Rough figures, taken from calculations and perturbed at random

Crystal; Case; Functional; Complex binding energy for total charge +1 [eV]
4H-SiC; substitutional P on the Si site next to a single O interstitial; approximate HSE06; 0.35